ML estimates for real and hypothetical materials (not calculations)

ML-r2SCAN run on V2CrFeCu2Ru6 in Cmmm finished: compressional wave velocity = 6.21 km/s